In place of calculations or measurements, all entries below give a machine-learned model's estimate of what the named method would yield. Some random noise has been added.

As for a complex of an empty S lattice site and substitutional Ti on the Zn site at nearest-neighbour separation in ZnS, the neutral-pair binding energy (positive when the pair is more stable than its separate neutral parts) with ML-HSE06 comes out at about 1.02 eV.
Applied to the Cl interstitial immediately neighbouring the Ag_i defect in zinc-blende BAs, ML-HSE06 gives the neutral-pair binding energy (positive when the pair is more stable than its separate neutral parts) as about 2.2 eV.
Note that the ML-HSE06 neutral-pair binding energy for an interstitial B atom and an empty O lattice site on neighbouring sites in monoclinic HfO2 is 1.3 eV.
Checked the ML-HSE06 neutral binding energy (referenced to the two isolated neutral defects, positive if pairing is favoured) for one Au atom in an interstitial position next to Ge at a site normally held by In in bixbyite In2O3 and got 0.8 eV.
According to ML-HSE06, the defect-pair binding energy (all species neutral, positive for attraction) for an extra Cu atom between lattice sites immediately neighbouring Cl at an interstitial site in In0.5Ga0.5As, with In and Ga in alternate (001) planes (the real alloy is mostly random) equals -0.1 eV.
